Surrogate-model predictions

| formula | method | remark | work of separation [J/m²] |
|---|---|---|---|
| Ni3Sn4(001) [C2/m]/CaTi2O4(010) [Cmcm] stack | ML-estimated r2SCAN+rVV10 | - | 1.61 |
| lithium(110) [Im-3m]/VNi3(101) [I4/mmm] stack | ML-estimated r2SCAN+rVV10 | - | 2.73 |
| titanium monoboride (001) [Pnma]/Pt2Ge3(001) [Pnma] stack | ML-estimated r2SCAN+rVV10 | - | 3.27 |
| iron(110) [Im-3m]/Ni3Ge(111) [Pm-3m] stack | ML-estimated r2SCAN+rVV10 | - | 4.15 |
| tungsten carbide (10-10) [P-6m2]/Nb3B2(100) [P4/mbm] stack | ML-estimated r2SCAN+rVV10 | - | 5.29 |
| zirconium nitride (100) [Fm-3m]/titanium dioxide (100) [P42/mnm] stack | ML-estimated r2SCAN+rVV10 | this method failed a lab check: work of separation | 1.6 |
| niobium(110) [Im-3m]/potassium tetrachloroplatinate (001) [P4/mmm] stack | ML-estimated r2SCAN+rVV10 | this method failed a lab check: work of separation | 0.21 |
| hafnium diboride (0001) [P6/mmm]/copper aluminum disulfide (101) [I-42d] stack | ML-estimated r2SCAN+rVV10 | this method failed a lab check: work of separation | 2.68 |
| Cu6Sn5(110) [C2/c]/Ca2AsI(10-11) [R-3m] stack | ML-estimated r2SCAN+rVV10 | this method failed a lab check: work of separation | 0.93 |
| ScPt(111) [Pm-3m]/CaAg(001) [Cmcm] stack | ML-estimated r2SCAN+rVV10 | - | 2.13 |
| iron platinum (001) [P4/mmm]/Ag2BaS2(0001) [P-3m1] stack | ML-estimated r2SCAN+rVV10 | this method failed a lab check: work of separation | 1.8 |
| tungsten carbide (10-10) [P-6m2]/BST50(110) [I4mm] [perovskite (100)] stack | ML-estimated r2SCAN+rVV10 | this method failed a lab check: work of separation | 1.24 |
| Pm-3m LaSn3(111) on Pm-3m YPd3(111) | ML-estimated r2SCAN+rVV10 | - | 2.29 |
| gallium(010) deposited on Ti-ended Ti2GaC(0001) | ML-estimated r2SCAN+rVV10 | this method has passed no lab check, and failed one on pairs that react | 3.82 |
| strontium(111) deposited on sodium tantalate (010) | ML-estimated r2SCAN+rVV10 | this method failed a lab check: a work of adhesion's change between two substrates | 0.96 |
| P63/mcm Nb5N6(10-10) on I4/mmm Sr4P2O(001) | ML-estimated r2SCAN+rVV10 | this method failed a lab check: work of separation | 1.97 |
| Fm-3m Al(111) on Fm-3m PbS(100) | ML-estimated r2SCAN+rVV10 | this method failed a lab check: work of separation | 0.82 |
| lithium(110) deposited on N-ended tungsten carbide-type tantalum nitride (0001) | ML-estimated r2SCAN+rVV10 | this method has passed no lab check, and failed one on pairs that react | 4.11 |
| Ta2AlC(0001) [P63/mmc]/barium iodide (100) [Pnma] stack | ML-estimated r2SCAN+rVV10 | this method failed a lab check: work of separation | 0.92 |
| Pbcn Mo2C(010) on P6/mmm MgB2(10-10) | ML-estimated r2SCAN+rVV10 | - | 4.57 |
| tantalum diboride (10-11) [P6/mmm]/nickel(II) sulfide (11-20) [R3m] stack | ML-estimated r2SCAN+rVV10 | - | 1.98 |
| Cu3Au(111) deposited on TaN-ended ditantalum nitride (10−11) | ML-estimated r2SCAN+rVV10 | this method has passed no lab check, and failed one on pairs that react | 2.5 |
| Pm-3m ScRh3(111) on Fm-3m Rb2O(111) | ML-estimated r2SCAN+rVV10 | this method failed a lab check: work of separation | 0.56 |
| P63/mmc Ru(0001) on R-3m HgIn(11-20) | ML-estimated r2SCAN+rVV10 | - | 2.41 |